We used a machine-learned model to estimate what the named method would give for every value below; these are not calculations or measurements. Some random noise has been added.

For the dopant-decorated vacancy Te2BeV in silicon (remark: all defects neutral), the total binding energy expected from ML-predicted HSE06 is about 7.32 eV.
For NaF(001) (rock salt structure) coated with Ir(001), with O at an areal density of 8.5 nm^-2 at the boundary (remark: not checked against measurements), the work of adhesion (energy per area to part the interface into relaxed surfaces, leaving the impurity where the energy is lower) expected from ML-predicted r2SCAN is 0.19 J/m².
Q: What is the ML-predicted HSE06 pair binding energy (neutral charge states, negative if unbound) for a substitutional B atom immediately neighbouring an extra Pt atom between lattice sites in Ge (Fd-3m)? A: about 0.4 eV.
According to ML-predicted HSE06, the binding energy (cost of moving the two defects far apart, all species neutral) for a defect pair in germanium with Mg at a site normally held by Ge next to the Fe interstitial equals 1.6 eV.
The ML-predicted HSE06 prediction for the binding energy (drop in energy from two distant neutral defects to one neutral pair) of the nearest-neighbour configuration of Ca at a site normally held by In and the Sb-on-In substitution in InGaAs2 (P-4m2) is 1.04 eV.
For O at a site normally held by C and Ta on the Si sublattice in adjacent positions in the 3C-SiC lattice, the binding energy (separated minus paired, all defects neutral) expected from ML-predicted HSE06 is 0.8 eV.
The ML-predicted HSE06 data give the neutral-pair binding energy for P substituting for Zr paired with a vacancy on the O sublattice at nearest-neighbour distance in ZrO2 (P21/c) as 0.6 eV.
This section concerns the Al-on-Ge substitution at the Ge(111) face beneath a layer of PtSi (MnP type) (remark: an idealized interface), whose interface segregation energy (lowest-energy interface site minus semiconductor bulk site) in ML-predicted r2SCAN is -1.3 eV.
For a system consisting of the Rh2Si/Si(111) heterointerface hosting the Zr interstitial (remark: an idealized interface), the ML-predicted r2SCAN dopant segregation energy is -3.3 eV.
At the ML-predicted r2SCAN level, the relaxed separation work for Ta(110) bonded to C54-type TiSi2(010) with B impurities at 5.9e14 cm⁻² in between (remark: not checked against measurements) is 4.3 J/m².
For a complex of one Nb atom in place of a host Si atom and vanadium substituting for Ge at nearest-neighbour separation in SiGe, ordered as zinc blende (the real alloy is random), the ML-predicted HSE06 binding energy (energy released when two neutral defects form a neutral pair) is about 1.42 eV.
For a single Hf interstitial at the buried interface of Pt3Ga-covered Si(001) (remark: an idealized interface), we find the ML-predicted r2SCAN segregation energy per dopant atom to be -3.25 eV.
The complex binding energy (sum of the two neutral formation energies minus that of the neutral pair) that ML-predicted HSE06 assigns to interstitial Fe as a nearest neighbour of one Si atom in place of a host Al atom in LaAlO3 (R-3c) is about 0.3 eV.
Based on ML-predicted r2SCAN+rVV10, the relaxed film-substrate work of separation for a film of Sr(111) on TaN-ended ε-Fe2N-type Ta2N(-12-11) with 3/4 ML of S at the interface (remark: this method has passed no lab check, and failed one on pairs that react) is estimated at 1.6 J/m².
